However they are worded, all statements below give machine-learned estimates of the named method's results, not calculations or measurements. Some random noise has been added.

In the case of a vacancy with three Be on neighbouring lattice sites in Ge (Fd-3m) with the C interstitial attached, the trap binding energy (last interstitial only, all species neutral, positive if trapped) from ML-predicted HSE06 is 4.08 eV.
Based on ML-predicted HSE06, the interstitial detachment energy (cost of moving the added interstitial far from the cluster, all species neutral) for one Hf atom in an interstitial position bound to the InV cluster in Si is estimated at 2.66 eV.
Density functional theory with ML-predicted r2SCAN puts the minimum segregation energy (interface minus semiconductor interior, at the most favourable site) for an extra Ni atom between lattice sites at the interface of SiGe(001) with an overlayer of YGe (remark: an idealized interface) at -2.0 eV.
ML-predicted HSE06 | Na substituting for In paired with the In vacancy at nearest-neighbour distance in In0.5Ga0.5As, with In and Ga in alternate (001) planes (the real alloy is mostly random) | pair binding strength (energy by which the neutral pair lies below its separate neutral constituents) | about 0.98 eV
The relaxed separation work (lower of the values for leaving the impurity on the film or on the substrate) obtained with ML-predicted r2SCAN for Au(111) in contact with C49-type TiSi2(010) across an interface containing Ti at 2/3 monolayer coverage (remark: not checked against measurements) is 3.24 J/m2.
Estimated interfacial segregation energy for the Os (hcp)/Si(111) interface with an interstitial O atom (remark: an idealized interface) (ML-predicted r2SCAN): -0.5 eV.
The table lists the ML-predicted r2SCAN solute segregation energy (energy with the dopant at its preferred interface site less that with it in the semiconductor) for the Ru interstitial at the interface of Ta3Sn (relaxed from COD 4123983) on Si(111) (remark: an idealized interface) as -2.7 eV.
Estimated neutral-pair binding energy (positive when the pair is more stable than its separate neutral parts) for the first-neighbour pair formed by Zr at an interstitial site and the Pt_B substitutional defect in zinc-blende BAs (ML-predicted HSE06): 1.35 eV.
When interstitial S where Ru meets SiGe(001) (remark: an idealized interface) is treated with ML-predicted r2SCAN, the energy of segregation (dopant at the optimal interface site minus dopant in the semiconductor) is about -3.34 eV.
According to ML-predicted r2SCAN, the interface segregation energy (lowest-energy interface site minus semiconductor bulk site) for Se on the Ge sublattice at the Ge(110) face beneath a layer of Fe (remark: an idealized interface) equals -2.61 eV.
In this work, the interfacial segregation energy for an extra Al atom between lattice sites at the boundary between Si(001) and a film of amorphous Ho2Si2O7 (remark: an idealized interface; a learned potential made the glass) at the ML-predicted r2SCAN level is -5.77 eV.
At the ML-predicted r2SCAN+rVV10 level, the relaxed work of adhesion for a layer of K(110) on a substrate of TiSi(001) (FeB structure) with Si impurities at 9.9e14 cm⁻² sandwiched between them (remark: this method has passed no lab check, and failed one on pairs that react) is 1.4 J/m2.
Property: relaxed separation work (lower of the values for leaving the impurity on the film or on the substrate); system: HfO2(001) (tetragonal zirconia structure) covered first with an amount of C equivalent to 0.40 ML and then with Ta(110) (remark: this method failed a lab check: a work of adhesion's change between two substrates); ML-predicted r2SCAN+rVV10 value: about 2.0 J/m².
Turning to a film of Co(0001) on N-ended δ-MoN-type MoN(11-20) with S at an areal density of 8.1 nm^-2 at the interface (remark: not checked against measurements), the ML-predicted r2SCAN relaxed separation work (lower of the values for leaving the impurity on the film or on the substrate) amounts to 0.34 J/m2.
